Surrogate-model predictions

film of sodium hydride (100) [Fm$\bar{3}$m] on tin monoxide (001) [P4/nmm] / ML-estimated r2SCAN+rVV10 / work of separation (WoS): 0.17 J m⁻²
film of potassium(100) [Im$\bar{3}$m] on dititanium nitride (110) [P4$_2$/mnm] / ML-estimated r2SCAN+rVV10 / work of separation (WoS): 0.88 J m⁻²